Estimated by a model fitted to DFT

At the estimated HSE06 level, the calcium-zinc pair (Ca<sub>Y</sub>–Zn<sub>Y</sub>) in bixbyite Y<sub>2</sub>O<sub>3</sub> shows a binding energy (positive if they attract) (Ca_Y(-1) + Zn_Y(+1) → Ca_Y–Zn_Y(0)) of 0.74 eV.

At the ML-predicted HSE06 level, F on O's site next to interstitial Li in rhombohedral LaAlO3 [R-3c] shows a binding energy (positive if they attract) (between neutral defects) of -0.07 eV.

At the ML-predicted HSE06 level, As on O's site next to P on O's site in α-Al2O3 [R-3c] shows a binding energy (positive if they attract) (Fermi level at the valence band's top) of -3.15 eV.

At the ML-predicted HSE06 level, the iron-zirconium pair (Fe<sub>Hf</sub>–Zr<sub>Hf</sub>) in monoclinic HfO<sub>2</sub> shows a binding energy (positive if they attract) (Fe_Hf(+1) + Zr_Hf(0) → Fe_Hf–Zr_Hf(+1)) of 0 eV.